Rough figures, taken from calculations and perturbed at random

α-Al₂O₃ in R3̄c, rhombohedral, Ge_{Al}–Zn_{Al} pair by approximate HSE06 -> transition level above valence band (0/-2) 6.47 eV
ordered Hf₀.₅Zr₀.₅O₂ in Pc, monoclinic, Mg_{Hf}–Hᵢ pair, an ordered alloy by approximate HSE06 -> binding energy (positive if they attract) (Mg_Hf(-2) + H_i(-1) → Mg_Hf–H_i(-3)) -0.23 eV
zinc-blende GaAs, N_{As}–V_{Ga} pair by approximate HSE06 -> transition level above valence band (-1/-2) 0.42 eV
C-type Y₂O₃, Hf_{Y}–Si_{Y} pair by approximate HSE06 -> transition level above valence band (+2/0) 4.63 eV
alpha-GaN, Fe_{Ga}–Li_{Ga} pair by approximate HSE06 -> binding energy (positive if they attract) (Fermi level at the conduction band's bottom) -0.28 eV
bcc W, Cr–vacancy pair moving on the W sublattice by approximate r2SCAN (remark: The final single points moved r2SCAN's barrier by +0.25 eV, so it depends on the k-points, or on which electronic state a run finds) -> migration barrier (in all three dimensions) 1.95 eV
cubic ZnS, V_{S}–Hᵢ pair by approximate HSE06 -> binding energy (positive if they attract) (v_S(0) + H_i(+1) → v_S–H_i(+1)) 2.01 eV
cubic Sc₂O₃ in Ia3̄, cubic, F_{O}–Zr_{Sc} pair by approximate HSE06 -> transition level above valence band (0/-1) 5.67 eV